# ML estimates for materials that may not exist (not calculations)

Compound  Space group  Functional  Direct absorption at 589 nm [per μm]
NiUBr6  C2/m, No. 12  ML-r2SCAN+rVV10 shifted to the HSE06 gap  0
SrCaTeO  C2/c, No. 15  ML-r2SCAN+rVV10 shifted to the HSE06 gap  0
Eu3AsO7  Cmcm, No. 63  ML-r2SCAN shifted to the HSE06 gap  0
Mg3(YO3)(OH)2F  Pm, No. 6  ML-r2SCAN shifted to the HSE06 gap  0
Y4Sc11S9N9  P21, No. 4  ML-r2SCAN shifted to the HSE06 gap  0
K2Y2In2Te2Pb2Se7  P-1, No. 2  ML-r2SCAN shifted to the HSE06 gap with spin–orbit coupling  5
lanthanum sesquitelluride (La2Te3)  Immm, No. 71  ML-r2SCAN+rVV10 shifted to the HSE06 gap  1
Pb2TiW3O12  P21  ML-r2SCAN shifted to the HSE06 gap  3